Estimated by a model fitted to DFT

Calculations on Ti6Ge5(011) [Ibam] with a HoRh(110) [Pm-3m] overlayer with estimated r2SCAN+rVV10 yield a work of separation (WoS) of 2.9 J/m².

With estimated r2SCAN+rVV10, we obtain for Cu(001) in contact with CaSnO3(001) (remark: this method failed a lab check: a work of adhesion's change between two substrates) an interfacial cleavage energy of 1.5 J/m².

Calculations on BaSiF6(10-10) [R-3m] with a Gd2Ti2O7(110) [Fd-3m] overlayer with estimated r2SCAN+rVV10 yield a work of separation (WoS) of 0.5 J/m².

With estimated r2SCAN+rVV10, we obtain for HoN(100) [Fm-3m] with a Co2AlSi2(0001) [P-3m1] overlayer (remark: this method failed a lab check: work of separation) a work of separation (WoS) of 1.8 J/m².

With estimated r2SCAN+rVV10, we obtain for Fm-3m HfC(100) on I4/mmm Ba4As2O(001) (remark: this method failed a lab check: work of separation) a work of separation (WoS) of 0.7 J/m².

With estimated r2SCAN+rVV10, we obtain for NaRhO2(10-14) [R-3m] with a Cu2GeS3(010) [Cc] overlayer a work of separation (WoS) of 1.3 J/m².

Calculations on Li2ZrF6(10-10) [P-31m] with an Ac(111) [Fm-3m] overlayer with estimated r2SCAN+rVV10 (remark: this method failed a lab check: work of separation) yield a work of separation (WoS) of 0.3 J/m².

Calculations on Co2B(101) [I4/mcm] with a BaNbO3(110) [Pm-3m] overlayer with estimated r2SCAN+rVV10 yield a work of separation (WoS) of 2 J/m².